Estimated by a model fitted to DFT

At the surrogate DFT-HSE06 level, the Ga_C–Ti_Si pair in 4H-silicon carbide (P63mc, hexagonal) shows an association energy (neutral pair from neutral constituents, energy released on pairing) of 0.62 eV.